Surrogate-model predictions

formula & space group & system & functional & remark & result \\
\hline
wurtzite BeO & P63mc & Fe on Be's site next to La on Be's site & ML-predicted HSE & shallow levels aren't counted & transition level ε(-/2-) measured from the VBM 8.83 eV \\
indium monophosphide & - & Al–Cl defect pair (Al_In–Cl_P) & ML-predicted HSE & - & E_b for neutral pair from neutral constituents (positive if bound) 0.2 eV \\
sapphire (aluminium oxide) & - & Ca–F defect pair (Ca_Al–Fᵢ) & surrogate HSE & - & E_b for (Ca_Al–Fᵢ)• from Ca_Al× + Fᵢ• (positive if bound) 1.15 eV \\
2H-MoS2 & P63/mmc & Cl on S's site next to interstitial Li & ML-HSE & - & E_b for Fermi level in the middle of the gap (positive if bound) -0.23 eV \\
orthorhombic nickel monosilicide & - & Ni-vacancy-assisted migration of Ni-site Ge & estimated r²SCAN & - & migration barrier 2.33 eV \\
β-gallia & - & N–W defect pair (N_O–W_Ga) & ML-predicted HSE & - & E_b for (N_O–W_Ga)•• from N_O× + W_Ga•• (positive if bound) 1.51 eV \\
cubic scandium(III) oxide & - & Fe–Mg defect pair (Fe_Sc–Mg_Sc) & ML-HSE & shallow levels aren't counted & transition level ε(2-/3-) measured down from the CBM 0.05 eV \\
hafnium dioxide & No. 29 & Hf–vacancy defect pair (Hf_O–V_Hf) & ML-estimated HSE & - & E_b for neutral pair from neutral constituents (positive if bound) 12.03 eV \\
hafnium zirconate & No. 7 & As–vacancy defect pair (As_Zr–V_Hf), an ordered alloy & ML-estimated HSE & - & E_b for (As_Zr–V_Hf)′′′′′ from As_Zr′ + V_Hf′′′′ (positive if bound) 0.02 eV \\
β-trisilicon tetranitride & No. 176 & O–Sc defect pair (O_N–Sc_Si) & ML-HSE & - & E_b for neutral pair from neutral constituents (positive if bound) 5.25 eV \\
diamond-cubic Ge & Fd-3m & B on Ge's site next to interstitial Be & ML-HSE & shallow levels aren't counted & transition level ε(+/-) measured from the VBM 0.56 eV \\
3C-carborundum & - & Si-vacancy-assisted migration of Si-site La, q=+3 & ML-predicted r²SCAN & - & migration barrier 5.94 eV \\
monoclinic zirconium oxide & No. 14 & Cu–N defect pair (Cu_Zr–N_O) & estimated HSE & - & E_b for (Cu_Zr–N_O)′′′′ from Cu_Zr′′′ + N_O′ (positive if bound) -0.55 eV \\
gallium mononitride & - & Mn–N defect pair (Mnᵢ–Nᵢ) & estimated HSE & shallow levels aren't counted & transition level ε(+/0) measured from the VBM 2.41 eV \\
zinc-blende SiGe & F-43m & As on Si's site next to interstitial Li, an ordered alloy & ML-estimated HSE & - & E_b for (As_Si–Liᵢ)× from As_Si• + Liᵢ• + 2 e⁻ (positive if bound) 0.16 eV \\
magnesium monoxide & - & Na–Te defect pair (Na_Mg–Te_O) & surrogate HSE & - & E_b for Fermi level at the valence band maximum (positive if bound) 2.35 eV \\